# Learned estimates of DFT results for materials that may not exist (not first-principles results)

Calculations on Sc2SbS (Pnma) with ML-r²SCAN+rVV10 yield a DOS(EF) of 0.393 per eV per atom. Calculations on Ag2GeS3 (Cc) with ML-r2SCAN meta-GGA yield a square of the largest thickness-shear coupling factor k of 6.2 %. With ML-r2SCAN meta-GGA, we obtain for La2Rh3NiGe4 (lanthanum rhodium nickel germanide) (P-4m2) an imaginary part of the dielectric constant due to interband transitions at 0.75 eV of 54. Calculations on a tetragonal TaO2(101) contact on cubic La2O3(110) with ML-r²SCAN+rVV10 with HSE06 band edges (remark: this method failed a lab check) yield a p-type barrier height of 4.04 eV.